Estimated by a model fitted to DFT

estimated r2SCAN predicts that Fe migration by the interstitial mechanism in GeO2 (P3121) (α-quartz, charge 0) has an activation energy for migration of 0.37 eV.